Neural-network predictions for known or invented materials (not first-principles results):

crystalline ZrN on amorphous Al2O3 by ML-DFT (r2SCAN) (remark: a learned potential made the glass; this method failed a lab check) => metal gate effective work function 3.02 eV
double-layer NbMnTe5 by ML-r2SCAN+rVV10 (remark: this method failed a lab check) => reversible work of separation per unit interface area 0.377 J m⁻²